Learned estimates of DFT results for possibly hypothetical materials

We ran ML-r²SCAN+rVV10 with HSE06 band edges on I4/mmm In(110)/Imma Zn2SnO4(100) [spinel (110)] (remark: this method failed a lab check) and found that its electron barrier is 0.0 eV.
We ran ML-r2SCAN on ZnHf4S8 (F-43m, no. 216) and found that its bulk modulus is 70 GPa.
We ran ML-r2SCAN on the (103) surface of AlTi2N3 (P4/nmm) and found that its surface energy is 1.7 J/m².
We ran ML-r²SCAN+rVV10 with HSE06 band edges on F-43m GaP(100) on Fd-3m C(110) and found that its valence offset (film less substrate) is 0.3 eV.
When Cs2AgAs (Cmcm, no. 63) is calculated with ML-r2SCAN, the electronic permittivity is 6.3.
We ran ML-r2SCAN on amorphous Al60Si30La10 oxynitride with 12% N (remark: a learned potential made the glass) and found that its estimated gap with tail states is 3.5 eV.
We ran ML-r²SCAN with HSE06 band edges on Zr on Sc's site in Sc2(CN2)3 (R-3c) (remark: further charges may be stable) and found that its transition level above valence band (0/-1) is 3.9 eV.
When amorphous Hf80Sc16Si4 oxide is calculated with ML-r²SCAN+rVV10 (remark: a learned potential made the glass), the formation energy is -3.7 eV/atom.